CuAuS₄(0 1 1) surface (P2₁/m, No. 11), from the bulk band edges; ML-r2SCAN; VBM depth below vacuum: 5.32 eV
Ba₂MoO₅(2 1 0) surface (Pnma, No. 62), from the bulk band edges; ML-r2SCAN; VBM depth below vacuum: 5.65 eV
Ca6ZrS8 (Fm-3m), (311) surface, from the bulk band edges; ML-r2SCAN; VBM depth below vacuum: 5.34 eV
BaMn2(PO4)2 (R-3), (0001) surface, from the bulk band edges; ML-r²SCAN+U; VBM depth below vacuum: 4.33 eV
GaWN₃(1 2 0) surface (Pmn2₁, No. 31), from the bulk band edges; ML-r2SCAN; VBM depth below vacuum: 6.34 eV
BaCuO₂(O₂) (P-1, No. 2), (0 1 1) surface plane, from the bulk band edges; ML-HSE06; VBM depth below vacuum: 5.78 eV
BaGe₂B₂O₈(0 0 1) surface (Pnma, No. 62), from the bulk band edges; ML-HSE06; VBM depth below vacuum: 8.35 eV
Cs3Ca2PaO6 (P-1), (010) surface, from the bulk band edges; ML-HSE06; VBM depth below vacuum: 3.20 eV
Tl₆MoO₁₂(01-12) surface (R-3, No. 148), from the bulk band edges; ML-HSE06; VBM depth below vacuum: 7.34 eV
K₂SO₄(0 1 0) surface (Fddd, No. 70), from the bulk band edges; ML-HSE06; VBM depth below vacuum: 7.61 eV
ZnGeSb₂(1 0 1) surface (I-42d, No. 122), from the bulk band edges; ML-r2SCAN; VBM depth below vacuum: 4.24 eV
Ca2Mn3O8 (C2/m), (100) surface, from the bulk band edges; ML-r²SCAN+U; VBM depth below vacuum: 3.10 eV